A fitted model's guesses for known or invented materials (not first-principles results)

[ML-r2SCAN meta-GGA] barium zinc molybdenum oxide (BaZnMo2O8) (R-3, rhombohedral): mh* = 4.3 m_e
[ML-r2SCAN meta-GGA] Ta3Sc gate electrode on a-ZrO2, with 4.5 interfacial O atoms per nm² (remark: a learned potential made the glass; this method failed a lab check): gate electrode EWF = 3.66 eV
[ML-r²SCAN+rVV10 with HSE06 band edges] 1L arsenene contacted by Mo(111) (remark: this method failed a lab check): electron barrier height = 1.10 eV
[ML-r2SCAN meta-GGA] MgGa4O7 (C2/c): lattice contribution to the thermal conductivity at room temperature (directional average, single isotope per element, r2SCAN + BTE) = 6.6 W m-1 K-1
[ML-r2SCAN meta-GGA] Bi6ZrO8(VO4)2 (C2/m, monoclinic): shear elastic modulus = 34.0 GPa
[an ML model of a learned potential] melt-quenched amorphous Se58Ge17Sb16Si9: density (d) = 4.33 g/cc
[ML-r2SCAN meta-GGA] scandium gold silicide (Sc2AuSi) (P4/mmm, tetragonal): shear elastic modulus = 42.7 GPa
[ML-r2SCAN meta-GGA] intermetallic TbIn4Ag (F-43m, cubic): shear elastic modulus = 18.2 GPa
[ML-r²SCAN+rVV10] amorphous Zr91Ta9 oxide (remark: a learned potential made the glass): Young's modulus (Y) = 137 GPa
[ML-rev-vdW-DF2] Mg2Ga2Te4S (P-3m1, trigonal): estimated electronic band gap = 0.11 eV
[ML-r²SCAN+rVV10] Cs4SrBr6 (R-3c): mh* = 9.2 m_e
[ML-r²SCAN+rVV10] adamantane (C10H16) (P-421c, tetragonal): ΔHf = -0.09 eV per atom
[ML-r2SCAN meta-GGA] intermetallic La3Pt2Ga2Fe4 (Immm, orthorhombic), neutral Pt monovacancy (V_{Pt}), Pt-rich regime: E_f = 2.67 eV
[ML-r²SCAN+rVV10 with HSE06 band edges] 1L WSi2N4 contacted by W(110) (remark: this method failed a lab check): electron barrier height = 1.09 eV
[ML-r²SCAN+rVV10 with HSE06 band edges] Nb3SBr7 (P3m1, trigonal), Se on the Br site (Se_{Br}) (remark: further charges may be stable): transition level ε(+1/0) measured from the VBM = 0.14 eV
[ML-r2SCAN meta-GGA] NaLiSiF6 (P312, trigonal): electron band mass = 0.64 m_e